Machine-learning estimates, not calculations

Compound & Space group & Case & Functional & Complex binding energy for total charge 0 [eV] \\
\hline
monoclinic HfO2 & P21/c & 1NN complex of the As_Hf substitutional defect with the Hf monovacancy & ML-estimated HSE06 & 0.93 \\